Machine-learning estimates, not calculations

Calculations on Ag (001) deposited on Sc-terminated aluminium diboride-type ScB2 (0001) with ML-predicted r2SCAN+rVV10 (remark: this method has passed no lab check, and failed one on pairs that react) yield a work of separation of 2.84 J/m².